# Surrogate-model predictions for known or invented materials (not simulated directly)

ML-r²SCAN+rVV10 run on Cd1 Pb1 Si8 (space group P-1) finished: predicted bandgap energy = 0.00 eV
ML-r²SCAN on a learned potential's paths run on Ti6C5 (space group C2/m), Ti migration by the interstitial mechanism, path: the easiest finished: diffusion barrier = 1.90 eV
an ML model of the study of a defect (r²SCAN+rVV10, against HSE06's band edges) run on Cs2NaAsBr6 (space group Fm-3m), interstitial H (remark: further charges may be stable) finished: ΔEf of the defect at midgap under optimal growth conditions for its formation = 1.72 eV
ML-r²SCAN with HSE06's shift run on non-crystalline Hf-Zr-Si-O (cation ratio Hf:Zr:Si = 84:11:5) (remark: a learned potential made the glass; this method failed a lab check) finished: predicted Tauc optical gap = 5.42 eV
ML-r²SCAN run on Hg1 O4 Ru1 (space group P2/c), neutral O vacancy, oxygen-rich environment finished: formation energy = 1.34 eV
ML-r²SCAN run on Au2 In3 Rh1 Y3 (space group P-62m) finished: shear modulus G = 36.5 GPa
ML-r²SCAN run on Au in the Cu matrix (T = 650 K) finished: grain boundary segregation free energy = -0.33 eV
ML-r²SCAN run on Na1 P7 Rb2 Zn9 (space group P-1) finished: heat of formation = -0.43 eV atom⁻¹
ML-r²SCAN run on Ge3 Pd1 Y2 (space group P-62m) finished: shear modulus G = 44.5 GPa
ML-r²SCAN+rVV10 run on monolayer PtSe2 on Re(10-10) finished: Wad (unrelaxed) = 3.55 J/m2
ML-r²SCAN with HSE06 band edges run on IrAs3 (space group Im-3), P on As's site, in the growth that favours it most (remark: further charges may be stable) finished: defect formation energy E^f for a mid-gap Fermi level = 0.01 eV
ML-r²SCAN run on Ag1 K1 O8 W2 (space group P-1) finished: heat of formation = -1.82 eV atom⁻¹